Machine-learning estimates, not calculations

{"compound": "Cu(111)/berlinite-type GaPO4(01−12) interface", "method": "ML-r²SCAN+rVV10", "remark": "this method failed a lab check: a work of adhesion's change between two substrates", "interfacial cleavage energy [J m-2]": 0.88}
{"compound": "cubic SrHg(100) deposited on α-NdB3O6(10-1)", "method": "ML-r²SCAN+rVV10", "remark": "this method failed a lab check: work of separation", "work of separation (WoS) [J m-2]": 1.06}
{"compound": "cubic LuS(100) deposited on delafossite CuCrO2(1-102)", "method": "ML-r²SCAN+rVV10", "remark": "this method failed a lab check: work of separation", "work of separation (WoS) [J m-2]": 1.41}
{"compound": "cubic ZnGa2O4(100) deposited on cubic AlAs(100)", "method": "ML-r²SCAN+rVV10", "work of separation (WoS) [J m-2]": 3.05}
{"compound": "Rh(111)/W5Si3-type W5Si3(101) interface", "method": "ML-r²SCAN+rVV10", "remark": "this method has passed no lab check, and failed one on pairs that react", "interfacial cleavage energy [J m-2]": 5.35}
{"compound": "hexagonal Ti(10-10) deposited on rhombohedral AlF3(10-14)", "method": "ML-r²SCAN+rVV10", "remark": "this method failed a lab check: work of separation", "work of separation (WoS) [J m-2]": 1.56}
{"compound": "orthorhombic Pd3Te2(110) deposited on orthorhombic Ag3AsS4(010)", "method": "ML-r²SCAN+rVV10", "remark": "this method failed a lab check: work of separation", "work of separation (WoS) [J m-2]": 0.9}
{"compound": "palmierite-type Sr3V2O8(0001) deposited on tetragonal CuInS2(103)", "method": "ML-r²SCAN+rVV10", "work of separation (WoS) [J m-2]": 0.73}
{"compound": "Pt(001)/SiO2(110) (rutile type) interface", "method": "ML-r²SCAN+rVV10", "remark": "this method failed a lab check: a work of adhesion's change between two substrates", "interfacial cleavage energy [J m-2]": 0.95}
{"compound": "trigonal PtSe2(0001) deposited on rock-salt GdSb(100)", "method": "ML-r²SCAN+rVV10", "work of separation (WoS) [J m-2]": 1.18}
{"compound": "tetragonal Ta2Ni(211) deposited on tetragonal V3B2(110)", "method": "ML-r²SCAN+rVV10", "work of separation (WoS) [J m-2]": 6.24}
{"compound": "Pa-3 PtAs2(110) on F-43m SiC(110)", "method": "ML-r²SCAN+rVV10", "work of separation (WoS) [J m-2]": 3.09}
{"compound": "bcc Mo(110) deposited on tetragonal MgAs4(100)", "method": "ML-r²SCAN+rVV10", "remark": "this method failed a lab check: work of separation", "work of separation (WoS) [J m-2]": 2.75}
{"compound": "rhombohedral InBO3(10-11) deposited on orthorhombic Ag2GeO3(010)", "method": "ML-r²SCAN+rVV10", "work of separation (WoS) [J m-2]": 1.35}
{"compound": "L12 Ni3Si(110) deposited on hexagonal Be(0001)", "method": "ML-r²SCAN+rVV10", "work of separation (WoS) [J m-2]": 4.4}
{"compound": "monoclinic TaAs2(20-1) deposited on orthorhombic MgGeN2(100)", "method": "ML-r²SCAN+rVV10", "remark": "this method failed a lab check: work of separation", "work of separation (WoS) [J m-2]": 1.47}